Machine-learning estimates, not calculations

1. Y4C5 (110)/PbTi3O7 (001) interface: surrogate r2SCAN+rVV10 (remark: this method failed a lab check: work of separation) work of separation W_sep 2.2 J/m2
2. ScPd3 (100)/Li2AgSb (110) interface: surrogate r2SCAN+rVV10 (remark: this method failed a lab check: work of separation) work of separation W_sep 2.3 J/m2
3. ditungsten carbide (010)/PtIn2 (111) interface: surrogate r2SCAN+rVV10 work of separation W_sep 2.7 J/m2
4. CaGeN2 (110)/hexagonal cadmium selenide (11-20) interface: surrogate r2SCAN+rVV10 work of separation W_sep 0.9 J/m2
5. tungsten carbide (10-11)/aluminum antimonide (111)B interface: surrogate r2SCAN+rVV10 (remark: this method failed a lab check: work of separation) work of separation W_sep 2.7 J/m2
6. Pd7Se4 (010)/digallium pentatelluride (100) interface: surrogate r2SCAN+rVV10 (remark: this method failed a lab check: work of separation) work of separation W_sep 1 J/m2
7. tetrapalladium sulfide (100)/beryllium selenide (110) interface: surrogate r2SCAN+rVV10 (remark: this method failed a lab check: work of separation) work of separation W_sep 1.4 J/m2
8. zirconium monosilicide (010)/HoTl (111) interface: surrogate r2SCAN+rVV10 work of separation W_sep 2.1 J/m2
9. holmium monosulfide (100)/bismuth oxide (10-1) interface: surrogate r2SCAN+rVV10 (remark: this method failed a lab check: work of separation) work of separation W_sep 1.3 J/m2
10. fcc cobalt (100)/CoPt (001) interface: surrogate r2SCAN+rVV10 work of separation W_sep 4.7 J/m2
11. NdPt2 (100)/magnesium germanium phosphide (001) interface: surrogate r2SCAN+rVV10 (remark: this method failed a lab check: work of separation) work of separation W_sep 3 J/m2
12. PrMg (100)/silicon (100) interface: surrogate r2SCAN+rVV10 (remark: this method failed a lab check: work of separation) work of separation W_sep 3.6 J/m2
13. rhodium silicide (100)/AgScO2 (01-12) interface: surrogate r2SCAN+rVV10 (remark: this method failed a lab check: work of separation) work of separation W_sep 1.6 J/m2
14. rhombohedral barium titanate (11-20)/copper scandium oxide (11-22) interface: surrogate r2SCAN+rVV10 work of separation W_sep 1.8 J/m2
15. Pd3S (001)/niobium diboride (0001) interface: surrogate r2SCAN+rVV10 work of separation W_sep 4.2 J/m2
16. HfIr3 (100)/Pd13Te3 (100) interface: surrogate r2SCAN+rVV10 work of separation W_sep 4.4 J/m2